Machine-learning estimates, not calculations

Formula; Symmetry; System; Functional; Remark; Result
4H-SiC; P63mc; first-neighbour pair formed by one O atom in place of a host Si atom and N substituting for C; estimated HSE06; shallow levels aren't counted; ε(+2/+1) above the valence band maximum 0.38 eV
m-HfO2; -; extra, interstitial Cu atom beside Al replacing a Hf atom; surrogate HSE06; shallow levels aren't counted; transition level above valence band (+2/+1) 0.81 eV